Crystal & Symmetry & System & Functional & Remark & Result \\
\hline
monoclinic B1 F1 O4 P1 Rb1 & No. 9 & - & ML-DFT (r2SCAN) & - & electronic dielectric constant 2.28 \\
Y3La5O12 & Ia-3d & - & ML-hybrid DFT (HSE06) & - & electronic dielectric constant 3.66 \\
orthorhombic F1 Mo1 P1 & No. 51 & - & ML-DFT (r2SCAN) & - & bulk modulus B 96 GPa \\
tetragonal ordered BeTe0.75Se0.25 & No. 115 & beryllium self-interstitial, at the chemical potential limit most favorable to the defect & ML-r²SCAN with HSE06 band edges & further charges may be stable & formation energy with the Fermi level at midgap 3.41 eV \\
BiS2 & C2/m & - & ML-r²SCAN and r²SCAN+rVV10 & - & static k value 48.6 \\
crystalline TiIrC2/HfSiO4 & - & - & ML-DFT (r2SCAN) & a learned potential made the glass & ideal work of separation with unrelaxed surfaces 1.08 J/m2 \\
tetragonal Cd1 Ga4 S4 Se4 Zn1 & No. 111 & - & ML-DFT (r2SCAN) & - & static k value 9.5 \\
amorphous Si52Al35Sc13 oxynitride with 24% N & - & - & ML-DFT (r2SCAN) & a learned potential made the glass & E_form -2.58 eV atom⁻¹ \\
amorphous Ga7As5S88 & - & - & ML-hybrid DFT (HSE06) & a learned potential made the glass & estimated band gap Eg excluding band-tail states 2.72 eV \\
orthorhombic Hg1 S1 Se5 Sr3 Zr1 & No. 62 & T = 300 K & ML-DFT (r2SCAN) & - & kL (no isotope scattering) 0.79 W/mK \\
Fm-3m PbF2(111) on P42/mnm SnO2(101) & - & - & ML-r²SCAN+rVV10 with HSE06 band edges & - & VBM of PbF2 relative to SnO2 0.04 eV \\
orthorhombic Cl1 Ge1 O1(001) & No. 59 & from the bulk band edges & ML-r²SCAN+U+rVV10 & - & ionization potential 7.11 eV \\
tetragonal Hf1 Lu3 N4 & No. 123 & - & ML-DFT (r2SCAN) & - & E_f -2.03 eV atom⁻¹ \\
orthorhombic barium hydride & - & - & ML-DFT (r2SCAN) & - & bulk modulus B 30.4 GPa \\
ScNiSi/GaAs (100) interface & - & - & ML-r²SCAN with HSE06 band edges & this method failed a lab check & n-SBH 0.44 eV \\
GaAs–AlAs0.8125P0.0625Sb0.125 heterointerface on a (001) GaAs substrate & - & - & ML-HSE06 with spin–orbit coupling & this method failed a lab check & VBM of GaAs relative to AlAs0.8125P0.0625Sb0.125 0.31 eV \\